Q: What does ML-r2SCAN + spin-orbit coupling give for monoclinic GaNbWO6 (P2_1, No. 4)?
A: The valence-band spin splitting is 5.03 meV.

Task: estimate the ML-r2SCAN + spin-orbit coupling result for Ca2Ga2Sn2O9 (Pbcn).
Answer: valence-band spin splitting 0.00 meV